Please note that all values here are machine-learned estimates of the indicated method's results, not actual calculations or measurements. Some random noise has been added.

Within ML-HSE06, the binding energy (positive if they attract) (between neutral defects) for the Re_Be–Hf_i complex in bromellite (BeO) comes to 1.55 eV.
ML-HSE06 binding energy (positive means attraction) for neutral pair from neutral constituents for P replacing Se complexed with B in an interstitial position (P_Se–Bᵢ) in zinc blende ZnSe (F-43m, cubic): about 2.8 eV.
Our ML-HSE06 estimate of the binding energy (positive if they attract) (between neutral defects) for a pair made of an Ag interstitial defect and a vanadium interstitial defect in rhombohedral AlLaO3 is 0.30 eV.
Note on a vacancy–chlorine defect pair (V(W)–Cl(i)) in 2H-tungsten diselenide: binding energy (positive if they attract) (between neutral defects) with ML-HSE06 is 0.8 eV.
As for H$_{S}$–Nb$_{i}$ in zinc-blende ZnS (#216), the pair binding energy (neutral pair from neutral constituents, positive if bound) with ML-HSE06 comes out at about 2.79 eV.
The ML-HSE06 result for the pairing energy (positive if bound) for neutral pair from neutral constituents of the Ge_Al–C_O center in corundum (Al2O3) is 5.1 eV.
When the Clᵢ-As(O) complex in baddeleyite (zirconia) is treated with ML-HSE06, the binding energy (positive if they attract) (between neutral defects) is 3.0 eV.
Density functional theory with ML-HSE06 puts the complex binding energy (neutral pair from neutral constituents, positive means attraction) for H on O's site next to interstitial Pt in wurtzite ZnO (P63mc) at 2.98 eV.
For the carbon–manganese complex (C_P–Mn_i) in zincblende indium(III) phosphide, we find the ML-HSE06 binding energy (positive if they attract) (between neutral defects) to be 2.23 eV.
Modelling Si at the O position paired with a Ta interstitial (Si_O–Ta_i) in θ-alumina (C2/m) with ML-HSE06, one finds that the binding energy (positive if they attract) (between neutral defects) is 5.2 eV.
The ML-HSE06 value of the pair binding energy for neutral pair from neutral constituents (positive if bound) for the Vac(O)-Bi(O) complex in cubic Sc2O3 (Ia-3) is 4.6 eV.
Method: ML-HSE06; property: pair binding energy (> 0 is attractive) for neutral defects; structure: chromium replacing magnesium adjacent to sulfur replacing oxygen in B1 magnesium monoxide; value: 0.36 eV.
Based on ML-HSE06, the complex binding energy (neutral pair from neutral constituents, positive means attraction) for a Hf interstitial defect neighboring a Li interstitial defect in 2H-tungsten(IV) selenide is estimated at 0.5 eV.
Estimated binding energy (positive if they attract) (between neutral defects) for a lithium-for-boron substitution paired with a boron vacancy defect (Li_B–Vac_B) in cubic boron arsenide (F-43m, #216) (ML-HSE06): about 1.5 eV.
At the ML-HSE06 level, the binding energy E_b (neutral pair from neutral constituents, isolated defects minus complex) for F_i-Y_W in tungstenite (WS2) (P6_3/mmc) is 0.8 eV.
For a vacancy–Te defect pair (VO–TeO) in zircon-type ZrSiO4, ML-HSE06 gives the E_b (positive if bound) for neutral pair from neutral constituents as about 1.03 eV.
Estimated Eb (neutral defects, isolated defects minus complex) for a palladium–hafnium defect pair (Pd_B–Hf_i) in cubic BAs (F-43m) (ML-HSE06): 1.79 eV.
Question: For Br on Te's site next to Fe on Cd's site in zinc-blende CdTe (F-43m), what is the binding energy E_b (> 0 is attractive) for neutral pair from neutral constituents in ML-HSE06? Answer: 0.7 eV.
